Rough figures, taken from calculations and perturbed at random.

The approximate r²SCAN prediction for the energy at the top of the highest solute-atom jump of migration of the N_O–Vac_O pair in ZnO (P63mc, no. 186, wurtzite, 1+ charge state) is about 1.67 eV.
At the approximate HSE06 level, the energy at the top of the highest solute-atom jump for migration of the Cl_O–Vac_O pair in ZrSiO4 (I41/amd, no. 141, zircon-type, 1+ charge state) (remark: At the highest saddle the closed shell isn't the lowest electronic state) is about 3.95 eV.
The entry for Mg migration by the vacancy mechanism in ZrO2 (P21/c, monoclinic, on Zr's site, paired with a vacancy of Zr, charge -6) (remark: The guest and the vacancy have formal charges of one sign, so they may repel, and be kept together only by the definition) records the approximate HSE06 energy at the top of the highest solute-atom jump as about 1.5 eV.
Question: For migration of the Mg_Y–Vac_Y pair in Y2O3 (Ia-3, no. 206, bixbyite, 4- charge state) (remark: The guest and the vacancy have formal charges of one sign, so they may repel, and be kept together only by the definition), what is the energy at the top of the highest solute-atom jump in approximate HSE06? Answer: about 1.7 eV.
With the approximate HSE06 functional, the energy at the top of the highest solute-atom jump for migration of the F_O–Vac_O pair in GeO2 (P42/mnm, no. 136, rutile, 3+ charge state) (remark: The guest and the vacancy have formal charges of one sign, so they may repel, and be kept together only by the definition) works out to about 1.40 eV.
The approximate r²SCAN functional places the energy at the top of the highest solute-atom jump for migration of the S_As–Vac_As pair in AlAs (F-43m, no. 216, zinc-blende, 2- charge state) at about 2.31 eV.
In approximate r²SCAN, the energy at the top of the highest solute-atom jump associated with migration of the Zr_Ti–Vac_Ti pair in TiC (Fm-3m, no. 225, rock-salt) (remark: The C atoms round a vacancy of Ti can bond to each other in many ways, of which a search meets only some) is about 5.16 eV.
Note on migration of the Ge_Ni–Vac_Ni pair in NiSi2 (Fm-3m, no. 225, fluorite-type) (remark: In r2SCAN the search met a form with two or more host atoms on other elements' sites, 3.1 eV under the path's top): energy at the top of the highest solute-atom jump with approximate r²SCAN is about 1.04 eV.
Density functional theory with approximate r²SCAN puts the energy at the top of the highest solute-atom jump for migration of the Nb_Al–Vac_Al pair in Al (Fm-3m, no. 225, fcc) at about 2.09 eV.
